Output of a DFT surrogate (not simulated directly)

With ML-HSEsol, we obtain for AuGaS2 [No. 43] a high-frequency dielectric constant of 6.18.
Calculations on NaZnScO3 [No. 2] with ML-DFT-r2SCAN yield an electronic dielectric permittivity ε_el (r2SCAN meta-GGA) of 3.63.
With ML-DFT-HSE06, we obtain for Zr2TiSiSeO10 [No. 8] a high-frequency dielectric constant of 3.98.
Calculations on Na2MgSiS4 [No. 31] with ML-DFT-HSE06 yield a high-frequency dielectric constant of 3.57.
With ML-r2SCAN+U+rVV10 and HSE06, we obtain for Sn4H6NiO6 [No. 14] a high-frequency dielectric constant of 4.33.
With ML-DFT-HSE06, we obtain for Na2MgGeO4 [Cmme] a high-frequency dielectric constant of 2.59.
Calculations on CsSm6TcO13 [No. 1] with ML-DFT-HSE06 yield a high-frequency dielectric constant of 4.15.
With ML-DFT-r2SCAN, we obtain for SrLa2ZrO6 [No. 146] an electronic dielectric permittivity ε_el (r2SCAN meta-GGA) of 4.06.